Estimates, from a fitted model

ML-estimated lowest direct gap [electron volts]
Cs2TlHBr6 is 2.00
C0.8N0.2 is 3.53
Co2Ga2S5 (space group P-3m1) is 1.31
Te1.6MoO0.4 is 0.74
Cs2SbHBr6 is 2.86
SrInTlSe3 is 2.18
Zn0.9Cr0.1MoO4 is 3.85
La2EuAsO6Cl2 is 2.72
Ir(GeP)3 is 1.61
La0.49Bi1.51S3 (space group #12) is 1.39
MoGe0.005Se1.995 is 1.47
P0.6V0.4RuO4 (space group P42/mnm) is 1.19
In0.9Ga0.1As is 0.66
AgAlP1.96Sb0.04Se6 is 2.09
EuN2Ti (space group #129) is 1.16
Mo0.99Re0.01Se2 is 1.45
Y2Te4Ni is 0.48
Mg2Zn4PtSe2S6 is 2.54
Pb0.79Pd0.21Se is 0.55
Cs2In2SO3 is 3.63
Sc3Al7Zn6O21 is 5.51
AlZn2I3NCl is 4.01
LuMoN3 is 2.25
C10H6Cl2AuI4N2 is 1.66
BaCuSe3Yb is 1.42
Na2PdN2 is 1.83
Cs2ZnNb(CN)6 (space group #225) is 4.81
BaGdLiS3 is 3.05
Si0.0239Sn0.008Ge0.966C0.0021 is 0.85
LiSrFeTe3 is 0.71
Ba3Li2Ho5Ag3Se13 is 2.17
Cd0.87Zn0.13O is 2.10